At the ML model of a dielectric-dependent hybrid+SOC level, the junction between β-(Al0.75Ga0.25)2O3 and β-(Al0.625Ga0.375)2O3 (substrate: β-AlGaO3(001)) (remark: this method failed a lab check) shows a CBO (second layer − the first layer) of -0.2 eV.
At the ML model of a dielectric-dependent hybrid+SOC level, CaSnO3/Ba0.5Pb0.5HfO3 on KTaO3(001) (remark: this method failed a lab check) shows a CBO (second layer − the first layer) of 0.3 eV.
At the ML model of a dielectric-dependent hybrid+SOC level, the junction between Ca0.5Pb0.5TiO3 and SrSnO3 (substrate: PrScO3(001)) (remark: this method failed a lab check) shows a CBO (second layer − the first layer) of 0.1 eV.
According to an ML model of a dielectric-dependent hybrid+SOC, β-Al1.25In0.25Ga0.5O3/β-Al1.5In0.5O3 on β-Al0.75Ga1.25O3(010) (remark: this method failed a lab check) has a CBO (second layer − the first layer) of 0.0 eV.
According to an ML model of a dielectric-dependent hybrid+SOC, the junction between KTa0.75Nb0.25O3 and La0.5Y0.5ScO3 (substrate: KNbO3(001)) (remark: this method failed a lab check) has a CBO (second layer − the first layer) of 2.9 eV.
At the ML model of a dielectric-dependent hybrid+SOC level, the junction between β-(Al0.625Ga0.375)2O3 and β-(Al0.375Ga0.625)2O3 (substrate: β-Ga2O3(−201)) (remark: this method failed a lab check) shows a CBO (second layer − the first layer) of -0.5 eV.
At the ML model of a dielectric-dependent hybrid+SOC level, Na0.5Ag0.5TaO3/SrZr0.5Ti0.5O3 on BaZr0.5Ti0.5O3(001) (remark: this method failed a lab check) shows a CBO (second layer − the first layer) of 0.5 eV.
According to an ML model of a dielectric-dependent hybrid+SOC, Ba0.5Sr0.5HfO3/SrTiO3 on GdScO3(001) (remark: this method failed a lab check) has a CBO (second layer − the first layer) of -1.8 eV.
At the ML model of a dielectric-dependent hybrid+SOC level, the junction between Ca0.5Pb0.5HfO3 and BaSnO3 (substrate: LaInO3(001)) (remark: this method failed a lab check) shows a CBO (second layer − the first layer) of -2.8 eV.
At the ML model of a dielectric-dependent hybrid+SOC level, β-In0.5Ga1.5O3/β-Al0.25In0.5Ga1.25O3 on β-Ga2O3(001) (remark: this method failed a lab check) shows a CBO (second layer − the first layer) of 0.1 eV.
At the ML model of a dielectric-dependent hybrid+SOC level, Sr0.5Ca0.5SnO3/YIn0.75Lu0.25O3 on KTaO3(001) (remark: this method failed a lab check) shows a CBO (second layer − the first layer) of 1.6 eV.
According to an ML model of a dielectric-dependent hybrid+SOC, the junction between PbHf0.25Ge0.75O3 and SrZrO3 (substrate: K0.5Ag0.5NbO3(001)) (remark: this method failed a lab check) has a CBO (second layer − the first layer) of 1.7 eV.